Machine-learning estimates, not calculations

crystal	case	functional	result
Ga2O3	mobile interstitial Pd carrying total charge 0, β-phase	estimated r2SCAN	diffusion barrier 0.34 eV
SiC	-1 state of substitutional Re on the Si sublattice diffusing with a Si vacancy, 3C	estimated r2SCAN	migration barrier 4.36 eV